Estimated by a model fitted to DFT

orthorhombic BaB2Se6(001) on a cubic ZnS(110) substrate / ML-r2SCAN+rVV10 / work of interfacial separation: 0.27 J/m2
face-centered cubic Al(110) on a tetragonal Nb4N5(100) substrate / ML-r2SCAN+rVV10 / work of interfacial separation: 1.91 J/m2
rhombohedral Y2C(0001) on a rhombohedral Ge4As2Te7(0001) substrate / ML-r2SCAN+rVV10 (remark: this method failed a lab check: work of separation) / work of interfacial separation: 2 J/m2
P63/mmc NbSe2(0001) on Pmc21 AlInN2(100) [wurtzite (11-20)] / ML-r2SCAN+rVV10 (remark: this method failed a lab check: work of separation) / work of interfacial separation: 0.68 J/m2
rhombohedral CdCl2(0001) on a trigonal CaCd2P2(0001) substrate / ML-r2SCAN+rVV10 / work of interfacial separation: 0.33 J/m2
rhombohedral MgCN2(01-12) on a rhombohedral Fe2O3(10-11) substrate / ML-r2SCAN+rVV10 / work of interfacial separation: 0.78 J/m2
rhombohedral Sb2Te3(0001) on a trigonal Ho2O2Se(0001) substrate / ML-r2SCAN+rVV10 / work of interfacial separation: 0.28 J/m2
Al3Sc(111)–PbWO4(101) (scheelite type) interface / ML-r2SCAN+rVV10 (remark: this method failed a lab check: a work of adhesion's change between two substrates) / work of separation (WoS): 0.74 J/m2
polar orthorhombic ZrO2(110) on a trigonal GaAsO4(01-12) substrate / ML-r2SCAN+rVV10 / work of interfacial separation: 1.35 J/m2
orthorhombic Cu2GeTe3(010) on a delafossite PtCoO2(01-12) substrate / ML-r2SCAN+rVV10 / work of interfacial separation: 1.21 J/m2
cubic NiMnSb(110) on a cubic Rb2PtCl6(110) substrate / ML-r2SCAN+rVV10 (remark: this method failed a lab check: work of separation) / work of interfacial separation: 1.14 J/m2
face-centered cubic Rh(100) on a cubic ZrC(100) substrate / ML-r2SCAN+rVV10 / work of interfacial separation: 3.56 J/m2
cubic Fe(110) on a 3C-Ag(111) substrate / ML-r2SCAN+rVV10 / work of interfacial separation: 2.77 J/m2
Cmcm NbB(001) on I41/amd ScVO4(100) / ML-r2SCAN+rVV10 (remark: this method failed a lab check: work of separation) / work of interfacial separation: 1.49 J/m2
rhombohedral Ti2O3(01-12) on a D03 LaMg3(110) substrate / ML-r2SCAN+rVV10 / work of interfacial separation: 1.67 J/m2
hexagonal C(0001) on a half-Heusler NbFeSb(110) substrate / ML-r2SCAN+rVV10 (remark: this method failed a lab check: work of separation) / work of interfacial separation: 0.33 J/m2
tetragonal Sn(100) on a hexagonal Sr(10-10) substrate / ML-r2SCAN+rVV10 / work of interfacial separation: 1.58 J/m2
face-centered cubic Th(100) on a monoclinic LaNbO4(010) substrate / ML-r2SCAN+rVV10 (remark: this method failed a lab check: work of separation) / work of interfacial separation: 1.28 J/m2
Ni(001)–TiO2(001) (brookite structure) interface / ML-r2SCAN+rVV10 (remark: this method failed a lab check: a work of adhesion's change between two substrates) / work of separation (WoS): 1.84 J/m2
rhombohedral MgPSe3(0001) on a tetragonal SrWO4(101) substrate / ML-r2SCAN+rVV10 / work of interfacial separation: 0.28 J/m2
orthorhombic Ca2Ge(100) on a rhombohedral AlF3(10-11) substrate / ML-r2SCAN+rVV10 / work of interfacial separation: 1.14 J/m2
Pb(111)–HfSi(111) (FeB type) interface / ML-r2SCAN+rVV10 (remark: this method has passed no lab check, and failed one on pairs that react) / work of separation (WoS): 1.42 J/m2
FeB-type TiB(101) on a C11b TaNi2(112) substrate / ML-r2SCAN+rVV10 / work of interfacial separation: 5.05 J/m2
hexagonal PdTe(0001) on a CdI2-type PdTe2(0001) substrate / ML-r2SCAN+rVV10 / work of interfacial separation: 1.81 J/m2
orthorhombic IrSi(101) on a tetragonal NbRu(110) substrate / ML-r2SCAN+rVV10 / work of interfacial separation: 4.94 J/m2
orthorhombic Zn2SnO4(001) [spinel (100)] on a cubic SnF3(100) substrate / ML-r2SCAN+rVV10 / work of interfacial separation: 0.76 J/m2
P-4m2 AlInAs2(112) [zincblende (110)] on P4/nmm LaCuOSe(102) / ML-r2SCAN+rVV10 / work of interfacial separation: 0.86 J/m2
cubic RuTe2(100) on a cubic PbS(100) substrate / ML-r2SCAN+rVV10 / work of interfacial separation: 0.48 J/m2
hexagonal Sr(0001) on a face-centered cubic Rh(110) substrate / ML-r2SCAN+rVV10 / work of interfacial separation: 3.04 J/m2
hexagonal Mg(10-10) on a rhombohedral NdAlO3(0001) substrate / ML-r2SCAN+rVV10 (remark: this method failed a lab check: work of separation) / work of interfacial separation: 1.22 J/m2
orthorhombic SrBi2Ta2O9(100) on a scheelite-type SrZnF4(001) substrate / ML-r2SCAN+rVV10 / work of interfacial separation: 1.54 J/m2
P63/m PrBr3(11-20) on P63mc BeO(11-20) / ML-r2SCAN+rVV10 / work of interfacial separation: 0.19 J/m2